Rough figures, taken from calculations and perturbed at random

## monoclinic HfO2, F at an interstitial site in the first coordination shell of a single Lu atom replacing Hf
approximate HSE06 results
remark: Lu_Hf–F_i(0) can rearrange into a lower defect; the host may rearrange around Lu_Hf–F_i(0); Lu_Hf–F_i can rearrange into a lower defect; F_i(+1) can rearrange into a lower defect; F_i can rearrange into a lower defect
complex binding energy, Lu_Hf(-1) + F_i(+1) → Lu_Hf–F_i(0): 1.24 eV

## 4H-silicon carbide in P63mc, defect pair of a vanadium substitutional on Si and an Al substitutional on Si
approximate HSE results
binding energy (neutral defects, energy released on pairing): 1.06 eV